Machine-learning estimates, not calculations

surrogate HSE06 gives the first-neighbour pair formed by the Mn interstitial and substitutional N on the O site in monoclinic HfO2 (remark: shallow levels aren't counted) a transition level below conduction band (+2/+1) of 3.12 eV. ML-estimated HSE06 predicts that a complex of As substituting for O and the Zn_Al substitutional defect at nearest-neighbour separation in α-Al2O3 (remark: shallow levels aren't counted) has a ε(0/-1) measured down from the conduction band edge of 4.88 eV. ML-HSE06 gives a complex of F substituting for O and substitutional Ta on the Sc sublattice in bixbyite Sc2O3 (remark: shallow levels aren't counted) a distance of the +1/0 level below the conduction band of 0.7 eV. ML-estimated HSE06 gives a nearest-neighbor pair of Re at a Ga site and N replacing an O atom in monoclinic Ga2O3 (remark: shallow levels aren't counted) a CBM-referenced depth of ε(+3/+2) of 2.81 eV. estimated HSE06 gives the Sn vacancy with a single Ti atom replacing Sn as its nearest neighbour in α-SnO (space group P4/nmm) (remark: shallow levels aren't counted) a E_C − ε(-1/-2) of 0.45 eV. ML-predicted HSE06 gives Ge substituting for W next to substitutional Sn on the W sublattice in 2H-WS2 (space group P63/mmc) (remark: shallow levels aren't counted) a depth of the -1/-2 level below the CBM of 0.99 eV. surrogate HSE06 predicts that Al on C's site next to Al on Si's site in 4H-SiC (space group P63mc) (remark: shallow levels aren't counted) has a transition level below conduction band (+1/0) of 2.29 eV. estimated HSE06 gives the 1NN complex of Sc at a site normally held by B with the C_N substitutional defect in hexagonal BN (remark: shallow levels aren't counted) a ε(+1/0) measured down from the conduction band edge of 4.74 eV. surrogate HSE06 gives a nearest-neighbor pair of interstitial Be and In replacing a Ga atom in zinc-blende GaAs (remark: shallow levels aren't counted) a depth of the +2/0 level below the CBM of 0.33 eV. ML-estimated HSE06 predicts that the nearest-neighbour configuration of Te occupying one Sb site and S on the Sb sublattice in zinc-blende GaSb (space group F-43m) (remark: shallow levels aren't counted) has a +2/0 level below the conduction band minimum of 0.27 eV. ML-HSE06 predicts that B on Si's site next to Ca on Si's site in zinc-blende SiGe (space group F-43m) (an ordered alloy) (remark: shallow levels aren't counted) has a E_C − ε(-2/-3) of 0.13 eV. surrogate HSE06 predicts that Si substituting for Zr and the F_i defect side by side in Hf0.5Zr0.5O2 in hafnia's polar orthorhombic form, with Hf and Zr in alternate (001) planes (remark: shallow levels aren't counted) has a -1/-3 thermodynamic level below the CBM of 0.33 eV. surrogate HSE06 predicts that one Ag atom in place of a host Y atom and the O interstitial side by side in bixbyite Y2O3 (remark: shallow levels aren't counted) has a 0/-1 level below the conduction band minimum of 4.07 eV. ML-predicted HSE06 gives the 1NN complex of the Mo-on-In substitution with a single Ti atom replacing In in bixbyite In2O3 (remark: shallow levels aren't counted) a ε(+3/+2) measured down from the conduction band edge of 0.53 eV. ML-predicted HSE06 predicts that a complex of Cu substituting for Si and a N atom at an interstitial site in c-Si (remark: shallow levels aren't counted) has a transition level below conduction band (0/-1) of 0.49 eV. ML-HSE06 gives a nearest-neighbor pair of a Ni_i interstitial and Li substituting for C in diamond (remark: shallow levels aren't counted) an energy of the -1/-2 transition below the conduction band bottom of 1.61 eV. ML-predicted HSE06 predicts that a complex of Be at a site normally held by Al and Al at a site normally held by N at nearest-neighbour separation in wurtzite AlN (remark: shallow levels aren't counted) has a depth of the +5/+3 level below the CBM of 5.27 eV. ML-HSE06 predicts that F substituting for As as a nearest neighbour of one As atom in place of a host B atom in cubic BAs (space group F-43m) (remark: shallow levels aren't counted) has a transition level below conduction band (0/-1) of 0.12 eV. ML-predicted HSE06 predicts that the Re_In substitutional defect immediately neighbouring Ti substituting for Ga in In0.5Ga0.5As, with In and Ga in alternate (001) planes (the real alloy is mostly random) (remark: shallow levels aren't counted) has a E_C − ε(+2/+1) of 0.36 eV. ML-HSE06 gives a single Cl atom replacing O immediately neighbouring In at a site normally held by Ti in rutile TiO2 (remark: shallow levels aren't counted) a transition level below conduction band (+2/0) of 2.9 eV. surrogate HSE06 gives the 1NN complex of the Na_Ga substitutional defect with substitutional S on the O site in crystalline InGaZnO4, with Ga and Zn ordered in rows (remark: shallow levels aren't counted) a transition level below conduction band (+2/0) of 1.41 eV. ML-HSE06 predicts that Fe substituting for Zr paired with one Mo atom in place of a host Zr atom at nearest-neighbour distance in monoclinic ZrO2 (remark: shallow levels aren't counted) has a E_C − ε(+3/+2) of 4.73 eV. ML-estimated HSE06 predicts that substitutional sodium on the gallium sublattice paired with a Zr_Ga substitution in zinc-blende GaP (remark: shallow levels aren't counted) has a 0/-1 level below the conduction band minimum of 1.96 eV. estimated HSE06 predicts that a complex of O substituting for P and Ti occupying one In site at nearest-neighbour separation in cubic InP (space group F-43m) (remark: shallow levels aren't counted) has a depth of the +1/0 level below the CBM of 0.4 eV.